Approximate values from a learned model for real and hypothetical materials (not calculations):

formula	space group	case	method	remark	result
body-centered cubic W	-	isolated Si solute atom	ML-r2SCAN	-	impurity solution energy relative to its pure element 0.53 eV
Sc₂HfC₂I	P6₃/mmc	-	ML-HSE06	-	predicted bandgap 0.00 eV
HfO₂ with a crystalline Ti₃Hf metal gate, with 4.5 O/nm² at the interface	-	-	ML-r2SCAN	a learned potential made the glass; this method failed a lab check	effective work function 3.56 eV
La₄Hf₂In₅Ag₂Ru₂	P6̄m2	-	ML-r2SCAN, quasi-harmonic to first order	-	r2SCAN-calculated average linear thermal expansivity at T = 300 K 11.8 ppm/K
Y2MnHfO6	P21/c	-	ML-HSE06	-	predicted bandgap 4.37 eV
CsRb₄CuO₂Se	P4/mmm	-	ML-r2SCAN+rVV10	-	average electron effective mass 0.68 m_0
tetragonal Bi₂O₂Se(112) covered by trigonal La₂O₂Se(011̄1), lattice match 2	-	-	ML-r2SCAN+rVV10	this method failed a lab check	W_sep 0.68 J m⁻²
interface of β-(InₓGa₁₋ₓ)₂O₃ (x = 0.25) with β-Al₁.₂₅In₀.₂₅Ga₀.₅O₃ on β-Ga₂O₃(2̄01)	-	-	an ML model of a dielectric-dependent hybrid+SOC	this method failed a lab check	CBM of β-Al₁.₂₅In₀.₂₅Ga₀.₅O₃ relative to β-In₀.₅Ga₁.₅O₃ 0.93 eV
Lu₂PdGe₂	C2/m	-	ML-r2SCAN	-	bulk resistivity at room temperature 57 μΩ-cm
BaMgRuP	P4/nmm	-	ML-r2SCAN+rVV10	-	shear modulus μ 23.5 GPa
Y-Al-Ti-O glass (cation ratio Y:Al:Ti = 75:15:10)	-	-	ML-r2SCAN with HSE06's shift	a learned potential made the glass; this method failed a lab check	predicted Eg (Tauc) 4.65 eV
crystalline AlW on amorphous Al2O3 with 2 O/nm² between them	-	-	ML-r2SCAN	a learned potential made the glass; this method failed a lab check	effective work function 4.02 eV
Ca₂PdGa₆	P3̄m1	-	ML-r2SCAN	-	ħω_p 5.14 eV
ML PdS₂ supported on AuIn₂(111)	-	-	ML-r2SCAN+rVV10 with HSE06 band edges	this method failed a lab check	n-type SBH 0.48 eV
CdZnSi₂P₄	I4̄	N-for-P substitution, under the most favorable growth conditions for the defect	ML-r2SCAN with HSE06 band edges	further charges may be stable	formation energy with the Fermi level at midgap 1.71 eV
Y in Cu at 600 K	-	-	ML-r2SCAN	-	Gibbs free energy of grain boundary segregation -1.44 eV
Al₂O₃ with a BaGa metal gate	-	-	ML-r2SCAN	a learned potential made the glass; this method failed a lab check	effective work function 3.25 eV
cubic SrTiO₃(100) covered by α-Al(111)	-	-	ML-r2SCAN+rVV10	this method failed a lab check	W_sep 1.46 J m⁻²
Cs2CdSe2	Ibam	-	ML-r2SCAN+rVV10	-	average electron effective mass 0.274 m_0
AcOsH₅	Cmcm	-	ML-r2SCAN	-	average electron effective mass 0.82 m_0
arsenic-antimony-tellurium glass (44 at.% As, 13 at.% Sb and 43 at.% Te)	-	-	ML-r2SCAN+rVV10	a learned potential made the glass	tensile modulus 21.7 GPa
ZrO₂ with a crystalline Zr₃Ta metal gate	-	-	ML-r2SCAN	a learned potential made the glass; this method failed a lab check	effective work function 3.61 eV
amorphous In78Cu16Sn6 oxide	-	-	ML-r2SCAN	a learned potential made the glass	εs 16.0
CuAu(101)/MgF₂(100) (rutile type)	-	-	ML-r2SCAN+rVV10 with HSE06 band edges	-	n-type SBH 2.98 eV
PdAsP	F4̄3m	-	ML-r2SCAN	-	predicted bandgap 0.00 eV
Ag4GeSb3Te8	R-3m	-	ML-r2SCAN+rVV10	-	formation energy -0.08 eV/atom
Sb	R-3m	dilute Cu solute	ML-r2SCAN+rVV10	-	impurity solution energy relative to its pure element 1.14 eV
LaMgSi₂	I4₁/amd	-	ML-r2SCAN	-	bulk resistivity at room temperature 29.5 μΩ-cm
Na2MnO2	C2/c	(11-1) surface, from the bulk band edges	ML-HSE06	-	E_vac − E_VBM 3.32 eV
Ta₆NbMo	Cmmm	-	ML-r2SCAN+rVV10	-	shear modulus μ 62 GPa
interface of InₓAl₁₋ₓP (x = 0.5) with Si₁₋ₓGeₓ (x = 0.03125) on Si₀.₂₁₈₇₅Ge₀.₇₈₁₂₅(110)	-	-	ML-HSE06+SOC	this method failed a lab check	CBM of Si₀.₉₆₈₇₅Ge₀.₀₃₁₂₅ relative to In₀.₅Al₀.₅P -0.38 eV
zirconium-lanthanum-cobalt glass (49 at.% Zr, 38 at.% La and 13 at.% Co)	-	-	ML-r2SCAN	a learned potential made the glass; the modulus is about 15% above a fully relaxed glass's	tensile modulus 39.3 GPa